Estimates, from a fitted model

For each compound: ML-estimated melting point [K]; ML-estimated total thermal conductivity [W m⁻¹ K⁻¹]; ML-estimated formation enthalpy [eV/atom]
HgSiO3 1100 3.45 -2.0
FBr 250 1.32 -0.58
CaCO2 (R-3m) 1500 5.9 -2.3
ZrAu 1900 36.9 -0.59
MnHO4 420 3.25 -1.0
Re4O9 1900 29.3 -1.5
Ru5W3 2400 26.9 -0.04
CaCd3Br8 840 0.78 -1.4
Au3Rh (Pm-3n) 1300 47.2 0.08
CsAuC2N2 590 1.42 0.00
diyttrium triselenide 1900 2.59 -2.1
DyZr 1700 14.6 -0.06
Cu0.67Mn0.33O 1400 4.85 -1.2
Cd3Au2 850 74 -0.20
Cr2.7Pt1.3 1900 15.7 -0.15
Ca0.72Sr0.28F2 1600 4.09 -4.2
Ce5Pt3 1500 2.09 -1.0
Fe2Te2O9 1400 10.8 -1.3
Cs2LaBr5 990 0.52 -2.2
Se2Br4O6 (P2_1/c) 310 1.65 -0.38
SmYWN4 2100 4.59 -1.3
Cl6LuO11P5 690 1.89 -2.2
Sm7Te3 1900 4.90 -1.1
CsSTiN 1400 2.49 -1.5